Surrogate-model predictions

monoclinic Ga2O3, Ga-site Ta next to a Cl interstitial defect / surrogate DFT-HSE06 (remark: shallow levels aren't counted) / transition level above valence band (+3/+2): 1.95 eV
wurtzite GaN, N-site S next to a Ni interstitial defect / ML-estimated DFT-HSE06 / binding energy (positive if they attract) (Fermi level at the conduction band's bottom): 0.05 eV